# ML estimates for possibly hypothetical materials (not calculations)

BiMnNi₂ (P2₁/m) by ML-HSE06 => predicted band-gap energy 0.00 eV
FN₁₆Si₈W₄ (P6₃/mmc) by ML-HSE06 => predicted band-gap energy 0.61 eV